ML-r2SCAN gives CuFe in contact with a-HfO2 (remark: a learned potential made the glass) an ideal work of separation with unrelaxed surfaces of 1.36 J/m².

ML-r2SCAN gives RhCr in contact with a-Al2O3 (remark: a learned potential made the glass) an ideal work of separation with unrelaxed surfaces of 1.80 J/m².

ML-r2SCAN gives crystalline VTaN2 in contact with a-HfO2, with 4.5 interfacial O atoms per nm² (remark: a learned potential made the glass) an ideal work of separation with unrelaxed surfaces of 4.24 J/m².

ML-r2SCAN gives Au3La in contact with a-HfO2 (remark: a learned potential made the glass) an ideal work of separation with unrelaxed surfaces of 2.15 J/m².

ML-r2SCAN gives InTi in contact with a-Al2O3, with 7 interfacial O atoms per nm² (remark: a learned potential made the glass) an ideal work of separation with unrelaxed surfaces of 2.41 J/m².

ML-r2SCAN gives Os3Mg in contact with a-HfSiO4 (remark: a learned potential made the glass) an ideal work of separation with unrelaxed surfaces of 1.69 J/m².

ML-r2SCAN gives V3Ta on amorphous ZrO2 (remark: a learned potential made the glass) an ideal work of separation with unrelaxed surfaces of 3.94 J/m².

ML-r2SCAN gives crystalline Ni3Pt in contact with a-HfO2 (remark: a learned potential made the glass) an ideal work of separation with unrelaxed surfaces of 1.53 J/m².

ML-r2SCAN gives BaZr on amorphous ZrO2 (remark: a learned potential made the glass) an ideal work of separation with unrelaxed surfaces of 2.87 J/m².

ML-r2SCAN gives crystalline CuRh in contact with a-Al2O3, with 4.5 interfacial O atoms per nm² (remark: a learned potential made the glass) an ideal work of separation with unrelaxed surfaces of 1.71 J/m².

ML-r2SCAN gives Pb3Ru in contact with a-HfO2 (remark: a learned potential made the glass) an ideal work of separation with unrelaxed surfaces of 0.21 J/m².

ML-r2SCAN predicts that Pt3As in contact with a-ZrO2 (remark: a learned potential made the glass) has an ideal work of separation with unrelaxed surfaces of 0.97 J/m².

ML-r2SCAN gives Ta3Ca in contact with a-HfO2, with 2 interfacial O atoms per nm² (remark: a learned potential made the glass) an ideal work of separation with unrelaxed surfaces of 2.99 J/m².

ML-r2SCAN gives Hf3Ni in contact with a-HfSiO4 (remark: a learned potential made the glass) an ideal work of separation with unrelaxed surfaces of 2.93 J/m².

ML-r2SCAN gives IrSn in contact with a-HfO2 (remark: a learned potential made the glass) an ideal work of separation with unrelaxed surfaces of 0.56 J/m².

ML-r2SCAN gives Tc in contact with a-HfO2, with 2 interfacial O atoms per nm² (remark: a learned potential made the glass) an ideal work of separation with unrelaxed surfaces of 2.65 J/m².

ML-r2SCAN gives Ru3Os in contact with a-HfSiO4 (remark: a learned potential made the glass) an ideal work of separation with unrelaxed surfaces of 1.10 J/m².

ML-r2SCAN predicts that crystalline Al in contact with a-SiO2 (remark: a learned potential made the glass) has an ideal work of separation with unrelaxed surfaces of 0.87 J/m².

ML-r2SCAN predicts that TaY in contact with a-Al2O3 (remark: a learned potential made the glass) has an ideal work of separation with unrelaxed surfaces of 3.49 J/m².

ML-r2SCAN predicts that crystalline Hf3Ti on amorphous HfSiO4 (remark: a learned potential made the glass) has an ideal work of separation with unrelaxed surfaces of 3.31 J/m².

ML-r2SCAN gives crystalline Ta3AlC4 in contact with a-SiO2 (remark: a learned potential made the glass) an ideal work of separation with unrelaxed surfaces of 0.95 J/m².

ML-r2SCAN predicts that largely disordered NiSr in contact with a-ZrO2 (remark: a learned potential made the glass) has an ideal work of separation with unrelaxed surfaces of 3.32 J/m².

ML-r2SCAN gives Ag3Hf in contact with a-SiO2 (remark: a learned potential made the glass) an ideal work of separation with unrelaxed surfaces of 0.39 J/m².

ML-r2SCAN gives ZrSi in contact with a-ZrO2 (remark: a learned potential made the glass) an ideal work of separation with unrelaxed surfaces of 2.59 J/m².

ML-r2SCAN predicts that Ru3Ni in contact with a-HfSiO4 (remark: a learned potential made the glass) has an ideal work of separation with unrelaxed surfaces of 1.09 J/m².

ML-r2SCAN predicts that Zn3Hf in contact with a-ZrO2 (remark: a learned potential made the glass) has an ideal work of separation with unrelaxed surfaces of 1.81 J/m².

ML-r2SCAN gives PtSc in contact with a-ZrO2, with 7 interfacial O atoms per nm² (remark: a learned potential made the glass) an ideal work of separation with unrelaxed surfaces of 3.98 J/m².

ML-r2SCAN predicts that MoRu on amorphous HfO2 with 2 O/nm² between them (remark: a learned potential made the glass) has an ideal work of separation with unrelaxed surfaces of 2.78 J/m².

ML-r2SCAN gives ZrPt in contact with a-Al2O3 (remark: a learned potential made the glass) an ideal work of separation with unrelaxed surfaces of 2.86 J/m².

ML-r2SCAN gives crystalline WZr in contact with a-HfO2, with 2 interfacial O atoms per nm² (remark: a learned potential made the glass) an ideal work of separation with unrelaxed surfaces of 3.67 J/m².

ML-r2SCAN gives Ga3Zr in contact with a-ZrO2 (remark: a learned potential made the glass) an ideal work of separation with unrelaxed surfaces of 1.28 J/m².

ML-r2SCAN gives Ni3Hf in contact with a-ZrO2 (remark: a learned potential made the glass) an ideal work of separation with unrelaxed surfaces of 2.85 J/m².